Estimates, from a fitted model

Columns: ML-estimated bandgap [eV]; ML-estimated Debye temperature [K]; ML-estimated compression modulus [GPa]; ML-estimated fusion temperature [K]
Pb2.7Sn0.3O4: 2.48, 200, 42.0, 1019
RbTb9(Cd2Te9)2: 1.22, 160, 37.8, 1454
NdAgZrS4: 1.72, 250, 71, 1553
In2S2.9O0.1 (space group #141): 2.10, 250, 63, 1300
K3Bi2Cl9: 3.07, 170, 16.4, 775
Cu2Zn0.9Mg0.1SnSe4: 1.03, 250, 60, 1114
Gd2Fe0.8V0.2CrO6: 1.63, 470, 181, 2134
KLiCdO2: 3.18, 370, 64, 1246
Cs0.4Cu1.6FeS4Sn: 1.29, 260, 50, 1115
KAlS2: 4.48, 260, 26.9, 1266
Ge0.42Tl0.58S: 2.19, 160, 22.9, 795
LiEr0.92Y0.08O2 (space group #14): 6.01, 430, 108, 2000
VTiInO6: 2.65, 500, 144, 1506
Cu0.8Ni1.2WSe4: 0.89, 190, 34.5, 1035
Ca2CdN2: 1.47, 400, 80, 1554
Ba3Ge(SbSe4)2: 1.11, 180, 32.5, 1179